Surrogate-model predictions

HfO2 (Pca21), C on O's site next to Cu on Hf's site
functional: ML-HSE06
binding energy (Fermi level at the conduction band's bottom): -0.74 eV

4H-SiC, Fe interstitial next to the In_C substitutional defect
functional: estimated HSE06
binding energy in the neutral charge state: 1.63 eV